Surrogate-model predictions

compound & method & remark & interface separation energy [J m⁻²] \\
\hline
film of body-centered tetragonal In(101) on rhombohedral Ga$_{3}$PO$_{7}$(11$\bar{2}$0) & ML-predicted r2SCAN+rVV10 & this method failed a lab check: work of separation & 1.58 \\